A fitted model's guesses for known or invented materials (not first-principles results):

rhombohedral Ca1 F6 Ru1 (space group R-3, rhombohedral), Ca–Ru exchange defect, charge: 0
functional: ML-r2SCAN meta-GGA
swap energy ΔE_swap for two nearby atoms: 3.27 eV

orthorhombic Ba3 Cl1 Ga1 Se4 (space group Pnma, orthorhombic), Vac_{Cl}[0], Cl-rich chemical potentials
functional: ML-r²SCAN+rVV10
E_form: 4.59 eV

Pt-doped Al at 800 K
functional: ML-r2SCAN meta-GGA
free energy change per solute atom on segregation from the bulk to grain boundaries: -0.56 eV

trigonal Ba3 In1 Sn8 (space group P3m1, trigonal)
functional: ML-r2SCAN meta-GGA
electrical resistivity at 300 K: 116 μΩ·cm

RbAc(SO4)2 (space group P-1), (001) surface
functional: ML-r2SCAN meta-GGA
surface energy per unit area: 0.30 J m⁻²

Cd0.6875Zn0.3125Se/Al0.875In0.125As heterostructure on a (001) In0.375Ga0.625As substrate
functional: ML-HSE06 + SOC
remark: this method failed a lab check
conduction band offset ΔEc (positive if lower in the first layer): 0.76 eV

amorphous SiO2/HfO2 gate stack with 75% In–25% V oxide dipole layer
functional: ML-r2SCAN meta-GGA
remark: a learned potential made the glass; this method failed a lab check; the HfO2 is largely crystalline
Vth change: -0.130 V

CuTi in contact with a-ZrO2, with 4.5 O/nm² at the interface
functional: ML-r2SCAN meta-GGA
remark: a learned potential made the glass; this method failed a lab check
WF_eff: 3.75 eV

hexagonal Au6 K1 Rb2 Sn9 (space group P6/mmm, hexagonal)
functional: ML-r2SCAN meta-GGA
formation energy from the elements: -0.24 eV atom⁻¹

amorphous Al72Si19Mg9 oxide
functional: an ML model of a learned potential
mass density ρm: 2.77 g/cm^3

tetragonal aluminium thiophosphate (space group P-42c, tetragonal), Sc_{Al}
functional: ML-r²SCAN+rVV10 with HSE06 band edges
remark: further charges may be stable
charge-state transition level (+/0) referenced to the VBM: 0.22 eV

a-In2O3/single-layer tungsten disulfide gate stack
functional: ML-r²SCAN with hybrid band edges
remark: a learned potential made the glass; this method failed a lab check
conduction band offset ΔEc (positive if lower in the semiconductor): -1.35 eV

orthorhombic Cd2 Ge1 P4 (space group Pnma, orthorhombic), O_{P}, defect formation energy minimized over growth conditions
functional: ML-r²SCAN with HSE06 band edges
remark: further charges may be stable
formation energy ΔEf with the Fermi level at the center of the bandgap: 1.85 eV

a-ZrO2/InAlAs2 gate stack
functional: ML-r²SCAN with hybrid band edges
remark: a learned potential made the glass; this method failed a lab check
conduction band offset ΔEc (positive if lower in the semiconductor): 1.28 eV

tetragonal Cd4 Na1 P3(0 0 1) surface (space group P4/mmm, tetragonal)
functional: ML-r²SCAN+rVV10
IP: 3.33 eV

hexagonal N6 Si1 W3 (space group P-62m, hexagonal)
functional: ML-r2SCAN meta-GGA
shear modulus: 105 GPa

hexagonal Hf2 Sb3 Sc3(0001) surface (space group P63/mcm, hexagonal)
functional: ML-r²SCAN+rVV10
work function φ: 3.23 eV

orthorhombic Li3 Ni9 S4 (space group Pmmn, orthorhombic)
functional: ML-r2SCAN meta-GGA
plasma energy: 1.99 eV

Be3Ta in contact with a-ZrO2
functional: ML-r2SCAN meta-GGA
remark: a learned potential made the glass; this method failed a lab check
WF_eff: 3.81 eV

amorphous B0.51W0.3Ge0.19O2.045
functional: ML-r²SCAN with HSE06's shift
remark: a learned potential made the glass; this method failed a lab check
estimated optical gap E_opt from Tauc extrapolation: 4.52 eV

triclinic Cr1 La3 Nb3 O12 Sr1 (space group P-1, triclinic), calculated at 300 K
functional: ML-r²SCAN+U
isotopically pure lattice thermal conductivity: 3.3 W m⁻¹ K⁻¹

hexagonal O1 Zr3(11-22) surface (space group P6322, hexagonal)
functional: ML-r2SCAN meta-GGA
surface energy per unit area: 1.86 J m⁻²

monoclinic Ge1 N4 Ti1 Zn2 (space group P21, monoclinic)
functional: ML-r2SCAN meta-GGA
remark: without LO-TO splitting
highest-frequency Γ mode without LO–TO splitting: 783 cm⁻¹

rhombohedral As4 Ga1 Mn1 W3 (space group R3m, rhombohedral)
functional: ML-r2SCAN meta-GGA
shear modulus: 71 GPa

orthorhombic Ag1 Ba1 Te3 Y1 (space group Cmcm, orthorhombic), Sr_{Ag}, defect formation energy minimized over growth conditions
functional: ML-r²SCAN+rVV10 with HSE06 band edges
remark: further charges may be stable
formation energy ΔEf with the Fermi level at the center of the bandgap: 2.67 eV

triclinic F5 Ge1 Sb1 (space group P1, triclinic)
functional: ML-HSE06 hybrid DFT
estimated electronic band gap: 5.57 eV

Ta3Be21Ge16P8 (space group P2)
functional: ML-PBEsol + SOC
electrical resistivity at 300 K: 43.1 μΩ·cm

ScPt3(111)/MgPdF6(0001)
functional: ML-r²SCAN+rVV10 with HSE06 band edges
remark: this method failed a lab check
Ec − EF at the interface: 0.69 eV

amorphous C56Al22P22 oxide
functional: ML-r²SCAN+rVV10
remark: a learned potential made the glass
Young modulus: 47.5 GPa

hexagonal C1 N3 P1 (space group P63/mmc, hexagonal), P_{C}
functional: ML-DD-RSH-CAM
remark: further charges may be stable
charge-state transition level (+/0) referenced to the VBM: 2.13 eV

PdBi2 contact to single-layer antimonene
functional: ML-r²SCAN+rVV10 with HSE06 band edges
remark: this method failed a lab check
Ec − EF at the interface: 0.55 eV

tetragonal Au5 Ga1 Mg1 (space group P4/mmm, tetragonal)
functional: ML-r2SCAN meta-GGA
plasma energy: 7.52 eV